tetragonal Nb4O5(201) contact to tetragonal MgF2(110) by ML-r2SCAN+rVV10 with HSE06 band edges (remark: this method failed a lab check) → n-type Schottky barrier height 2.39 eV
cubic PdCu3(100) contact to cubic RuSi(100) by ML-r2SCAN+rVV10 with HSE06 band edges (remark: this method failed a lab check) → n-type Schottky barrier height 0.43 eV
L12 VRh3(110) contact to tetragonal NiSi3P4(101) by ML-r2SCAN+rVV10 with HSE06 band edges (remark: this method failed a lab check) → n-type Schottky barrier height 0.56 eV
rock-salt ErAs(100) contact to tetragonal AgIn5Se8(001) by ML-r2SCAN+rVV10 with HSE06 band edges (remark: this method failed a lab check; 4f levels left out) → n-type Schottky barrier height -0.13 eV
hexagonal Nb2GaC(0001) contact to orthorhombic BiVO4(010) by ML-r2SCAN+rVV10 with HSE06 band edges (remark: this method failed a lab check) → n-type Schottky barrier height 0.41 eV
Pm-3m ScAl3(111) on I4/mmm Bi2O2Se(112) by ML-r2SCAN+rVV10 with HSE06 band edges (remark: this method failed a lab check) → n-type Schottky barrier height -0.61 eV
Fm-3m Cu(111) on P63/m Si3N4(10-10), fit 3 by ML-r2SCAN+rVV10 with HSE06 band edges (remark: this method failed a lab check) → n-type Schottky barrier height 3.97 eV
orthorhombic NiSi(001) contact to cubic ErAuSn(100) by ML-r2SCAN+rVV10 with HSE06 band edges (remark: this method failed a lab check; 4f levels left out) → n-type Schottky barrier height 0.14 eV